However they are worded, all statements below give machine-learned estimates of the named method's results, not calculations or measurements. Some random noise has been added.

Entry for an interstitial Mo atom in the interfacial region of VGe2 (CrSi2 type)/Si(110) (remark: an idealized interface): estimated r2SCAN interfacial segregation energy = about -2.3 eV.
Within estimated r2SCAN, the interface segregation energy (lowest-energy interface site minus semiconductor bulk site) for HfZn2 (relaxed from COD 7221109) on Si(110) with a single Pd interstitial at the interface (remark: an idealized interface) comes to -2.2 eV.
With estimated r2SCAN, the interface segregation energy for a single Pd interstitial at the buried interface of La5Si3-covered Si(001) (remark: an idealized interface) is about -1.8 eV.
The energy of segregation (dopant at the optimal interface site minus dopant in the semiconductor) for a single W interstitial at the buried interface of amorphous Al2Ti2O7-covered Si(001) (remark: an idealized interface; a learned potential made the glass), according to estimated r2SCAN, is 0.0 eV.
The estimated r2SCAN prediction for the interfacial segregation energy of P occupying one Si site at the Pd3Pb/SiGe(001) interface (remark: an idealized interface) is -1.13 eV.
For the energy of segregation (dopant at the optimal interface site minus dopant in the semiconductor) of the Nb interstitial at an interface site in the amorphous HfO1.22N0.52/SiGe(001) stack (remark: an idealized interface; a learned potential made the glass), estimated r2SCAN yields -1.1 eV.
The estimated r2SCAN value of the dopant segregation energy for the Ga/Si(111) heterointerface hosting Se at a site normally held by Si (remark: an idealized interface) is -2.2 eV.
Property: energy of segregation (dopant at the optimal interface site minus dopant in the semiconductor); system: the Pt2Sn3/Si(110) heterointerface hosting a single Zr interstitial (remark: an idealized interface); estimated r2SCAN value: -2.5 eV.
The estimated r2SCAN bulk-to-interface segregation energy for substitutional Mg on the Si site at an interface site in the ZrVSi/Si(001) stack (remark: an idealized interface) is -1.7 eV.
Q: What is the estimated r2SCAN segregation energy (final minus initial energy as the dopant leaves the semiconductor interior for the best interface site) for interstitial F at the buried interface of Na-covered SiGe(110) (remark: an idealized interface)? A: -3.3 eV.
